Estimated by a model fitted to DFT

Task: estimate the ML-predicted HSE06 hybrid DFT result for K on Sn's site next to interstitial Fe in rutile SnO2 (P42/mnm).
Answer: pairing energy for K_Sn′′′ + Fe_i^•• -> (K_Sn–Fe_i)′ (isolated defects minus complex) 3.22 eV

Q: What does ML-HSE06 hybrid DFT give for a pair made of gallium on a lattice site and phosphorus on a lattice site in elemental silicon-I?
A: The pairing energy for Ga_Si′ + P_Si^• -> (Ga_Si–P_Si)^× (isolated defects minus complex) is 0.78 eV.

Q: What does surrogate HSE06 hybrid DFT give for a pair made of a fluorine-for-oxygen substitution and a rhenium-for-hafnium substitution in hafnon (hafnium(IV) silicate)?
A: The pairing energy for E_F = E_v + E_g/2 (isolated defects minus complex) is -0.2 eV.

Q: What does surrogate HSE06 hybrid DFT give for a pair made of a carbon-for-oxygen substitution and a silicon-for-aluminum substitution in theta-aluminum(III) oxide?
A: The pairing energy for C_O′ + Si_Al^• -> (C_O–Si_Al)^× (isolated defects minus complex) is 1.51 eV.

Q: What does ML-estimated HSE06 hybrid DFT give for As on Si's site next to P on Si's site in β-Si3N4 (P63/m)?
A: The pairing energy for n-type limit, E_F = E_c (isolated defects minus complex) is -1.52 eV.

Task: estimate the ML-predicted HSE06 hybrid DFT result for a pair made of a bromine-for-oxygen substitution and interstitial nitrogen in rutile germanium(IV) oxide.
Answer: pairing energy for neutral defects (isolated defects minus complex) 1.62 eV

Q: What does ML-HSE06 hybrid DFT give for a pair made of interstitial lithium and interstitial lithium in alpha-quartz silicon(IV) oxide (No. 154)?
A: The pairing energy for neutral defects (isolated defects minus complex) is 3.75 eV.

Q: What does surrogate HSE06 hybrid DFT give for a pair made of a silver-for-gallium substitution and interstitial chromium in zinc blende gallium monophosphide?
A: The pairing energy for neutral defects (isolated defects minus complex) is 2.53 eV.

Q: What does estimated HSE06 hybrid DFT give for a pair made of a carbon-for-hafnium substitution and a silicon-for-hafnium substitution in hafnium(IV) oxide (HfO2) (No. 29)?
A: The pairing energy for C_Hf^••• + Si_Hf^• -> (C_Hf–Si_Hf)^•••• (isolated defects minus complex) is 0.95 eV.

Task: estimate the surrogate HSE06 hybrid DFT result for Ge on Al's site next to Sr on Al's site in zinc-blende AlAs (F-43m).
Answer: pairing energy for n-type limit, E_F = E_c (isolated defects minus complex) 0.42 eV

Task: estimate the estimated HSE06 hybrid DFT result for W on Zn's site next to interstitial Na in ZnTe (F-43m).
Answer: pairing energy for W_Zn^•• + Na_i^• -> (W_Zn–Na_i)^••• (isolated defects minus complex) -0.54 eV

Q: What does ML-estimated HSE06 hybrid DFT give for La on W's site next to interstitial N in 2H-WS2 (P63/mmc)?
A: The pairing energy for E_F = E_v + E_g/2 (isolated defects minus complex) is 0.96 eV.

Task: estimate the ML-estimated HSE06 hybrid DFT result for B on Hf's site next to a vacancy of Zr in HfZrO4 (Pc) (an ordered alloy).
Answer: pairing energy for neutral defects (isolated defects minus complex) 1.18 eV

Task: estimate the surrogate HSE06 hybrid DFT result for a pair made of a cadmium-for-lanthanum substitution and a molybdenum-for-lanthanum substitution in A-type lanthanum sesquioxide.
Answer: pairing energy for Cd_La′ + Mo_La^•• -> (Cd_La–Mo_La)^• (isolated defects minus complex) 0.59 eV

Q: What does ML-estimated HSE06 hybrid DFT give for a pair made of a barium-for-zirconium substitution and a tin-for-zirconium substitution in monoclinic zirconium(IV) oxide (No. 14)?
A: The pairing energy for neutral defects (isolated defects minus complex) is 0.69 eV.

Q: What does ML-predicted HSE06 hybrid DFT give for a pair made of a nitrogen-for-silicon substitution and a missing silicon atom in zinc blende SiGe (ordered arrangement of the alloy atoms)?
A: The pairing energy for N_Si^• + v_Si^× -> (N_Si–v_Si)^• (isolated defects minus complex) is 0.49 eV.